Surrogate-model predictions for materials that may not exist.

[ML-r²SCAN] Ba₂CsGeO₄F (#140): r2SCAN high-frequency relative permittivity = 3.23
[ML-r²SCAN] Li₂O (#1): high-frequency relative permittivity = 2.75